# Machine-learning estimates for materials that may not exist (not calculations)

Crystal; Method; Remark; Result
LiH(100) (Fm-3m)/Si(110) (Fd-3m) junction; ML-r2SCAN+rVV10 with HSE06 band edges; -; valence-band offset (LiH minus Si) -1.30 eV
Ir(111) on B-ended Ta2B(001) (CuAl2 structure); ML-r2SCAN+rVV10; this method failed a lab check; W_sep 5.40 J m-2